Estimates, from a fitted model

For each compound: ML-estimated electrical resistivity [μΩ-cm]; ML-estimated Debye θ [K]
Al2Cr3N (aluminum chromium nitride): 236 521
PrPbBi intermetallic: 97 155
Ni2FeAl intermetallic: 15.1 394
Mo4 P12 Pr1: 195 524
As1 Au1 Sc1: 104 251
LiNi2S2 (lithium nickel sulfide): 73 329
Ba3Sb7 (Im-3m): 153 182
YAl4 intermetallic (#127): 31.2 407
C5 N2 Pr5: 174 343
BaIn9Au2 intermetallic: 36.4 167
MnAl2Au3: 37.2 213
Sc2Ga3Ir intermetallic: 74 339
K0.95Ni1.767Sn0.093Se2: 223 199
Er3PdC4 (erbium palladium carbide) (#12): 135 405
MnGaMo2C2: 100 485
LuSnCo intermetallic: 215 276
NbPdGe (niobium palladium germanide) (#62): 137 316
B2 Dy1 N1 Rh2: 75 369
NbRhAs: 284 310
Ca3Co4Ge4 (calcium cobalt germanide): 106 342
Hf4Zn2S (hafnium zinc sulfide): 103 266
AlCo2Sb2 (aluminum cobalt antimonide): 80 342
Zr4FeSi (zirconium iron silicide): 123 340
B8 N7 Ti3: 55 1007